# ML estimates for materials that may not exist (not first-principles results)

L10 NbIr(101)/rhombohedral ScBO3(10-11) Schottky contact / ML-r²SCAN+rVV10 with HSE06 band edges (remark: this method failed a lab check) / electron Schottky barrier 1.9 eV
NaCl-type ThGe(100)/zinc-blende AlSb(110) Schottky contact / ML-r²SCAN+rVV10 with HSE06 band edges (remark: this method failed a lab check) / electron Schottky barrier 0.9 eV